Predictions of a model fitted to DFT for possibly hypothetical materials.

1. amorphous Zr0.7Al0.3O1.59N0.18 on monolayer WS2: ML-r2SCAN with hybrid band edges (remark: a learned potential made the glass; this method failed a lab check) conduction band lineup (Zr0.7Al0.3O1.59N0.18 measured from WS2) 1.46 eV
2. orthorhombic Cs1 Y1 Zn2 (space group Amm2, orthorhombic): ML-DFT-r2SCAN free-carrier plasma frequency 2.79 eV
3. NiSb on a SiGe(110) substrate: ML-r2SCAN with HSE06 band edges (remark: this method failed a lab check) Schottky barrier Φ_n 0.73 eV
4. triclinic Pb4 S20 Si5 Sr6 (space group P-1, triclinic): ML-DFT-r2SCAN formation enthalpy -1.41 eV/atom
5. triclinic Cd4 Ge1 P8 Si1 Sn2 (space group P1, triclinic): ML-DD-RSH-CAM with spin-orbit coupling estimated VBM–CBM gap 1.77 eV
6. InxAl1−xP (x = 0.3125)/In0.125Al0.0625Ga0.8125As heterojunction on InP(001): ML-HSE06+SOC (remark: this method failed a lab check) valence band lineup (In0.3125Al0.6875P measured from In0.125Al0.0625Ga0.8125As) -0.64 eV
7. hexagonal Co2 Cr2 I1(0001) slab (space group P63/mmc, hexagonal): an ML model of the study of adsorption in HSE06+D4 (starting from r2SCAN's structures) HSE06+D4 adsorption energy of hydrogen -0.24 eV
8. a-Ga0.6Pr0.4O0.91N0.39 gate dielectric on 4H-SiC: ML-r2SCAN with hybrid band edges (remark: a learned potential made the glass; this method failed a lab check; 4f levels left out) conduction band lineup (Ga0.6Pr0.4O0.91N0.39 measured from 4H-SiC) -0.45 eV
9. Pd3Mg (space group P42/n): ML-DFT (LDA) bulk modulus K 169 GPa
10. rhombohedral Bi1 La1 O3(01-12) slab (space group R3c, rhombohedral): ML-r2SCAN+rVV10 ionisation energy 4.65 eV
11. amorphous Zn66Lu20W14 oxide: ML-r2SCAN+rVV10 (remark: a learned potential made the glass) E_form -2.17 eV/atom
12. Bi2O3 (space group P-421c), interstitial Li: ML-r2SCAN with HSE06 band edges (remark: further charges may be stable) (0/1+) defect level above the top of the valence band 2.67 eV
13. amorphous Ti0.77Ta0.13Al0.05La0.05O2.02: ML-DFT-r2SCAN (remark: a learned potential made the glass) low-frequency dielectric constant 28.0
14. amorphous Ge0.32Si0.16Se0.52: ML-r2SCAN+D3 (remark: a learned potential made the glass) E_form -0.18 eV/atom
15. amorphous Fe50Nb26W24 oxide: ML-DFT-r2SCAN (remark: a learned potential made the glass) low-frequency dielectric constant 14.9
16. tetragonal Ge1 Sb2 Zn1 (space group I-42d, tetragonal), Sb and Ge on each other's sites, charge: 0: ML-r2SCAN+rVV10 energy required to interchange two atoms on nearby lattice sites 0.75 eV
17. Pd(111)/Mo2N(101) (anti-anatase type): ML-r2SCAN+rVV10 (remark: this method failed a lab check) work of interfacial separation per unit area 3.55 J/m^2
18. HfZn (space group Pm-3m), (210) surface: ML-r2SCAN+rVV10 electron work function 4.10 eV
19. Fm-3m CaF2(110) on I-4 Cu2ZnSnS4(100): ML-r2SCAN+rVV10 with HSE06 band edges valence band lineup (CaF2 measured from Cu2ZnSnS4) -2.81 eV
20. amorphous Zr0.63Sr0.25Si0.12O1.75: ML-r2SCAN+rVV10 (remark: a learned potential made the glass) E_form -3.52 eV/atom
21. Co3B on AlAs(001): ML-DFT-r2SCAN interfacial energy σ 1.82 J/m^2
22. orthorhombic Ca2 Lu2 O7 (space group Imma, orthorhombic), Ca vacancy migration, ion charge: 2, path: the easiest: ML-HSE06 on a learned potential's paths migration energy barrier 1.34 eV
23. Te solute in Ta at 550 K: ML-DFT-r2SCAN Gibbs free energy of grain boundary segregation -0.96 eV
24. orthorhombic Ag2 Ra1 Te2(210) slab (space group Pnma, orthorhombic), from the bulk band edges: ML-r2SCAN+rVV10 ionisation energy 4.40 eV